Predictions of a model fitted to DFT for possibly hypothetical materials (not calculations)

Crystal	Functional	Remark	per-atom formation energy [eV per atom]
SiSrAlON glass (29 at.% Si, 9.4 at.% Sr, 6.2 at.% Al, 12.7 at.% O and 42.7 at.% N)	ML-r2SCAN+rVV10	a learned potential made the glass	-1.6
Y-Se-In glass (39 at.% Se and 18 at.% In, balance Y)	ML-r2SCAN+rVV10	a learned potential made the glass	-1.3
hafnium tantalum tellurium oxide glass (Ta/(Hf+Ta+Te) = 0.17, Te/(Hf+Ta+Te) = 0.1)	ML-r2SCAN+rVV10	a learned potential made the glass	-3.3
SiCaSrON glass (23.3 at.% Si, 19.7 at.% Ca, 1.8 at.% Sr, 29.2 at.% O and 25.9 at.% N)	ML-r2SCAN+rVV10	a learned potential made the glass	-2.3